Estimates from a network trained on simulations for real and hypothetical materials.

With ML-r²SCAN, we obtain for cubic AlRuTa6 (#200) an interband ε2 (0.75 eV) of 65.
Calculations on triclinic K7RbSc7Se16Y (#2) with ML-r2SCAN with spin–orbit coupling yield a r2SCAN gap with the coupling of 1.74 eV.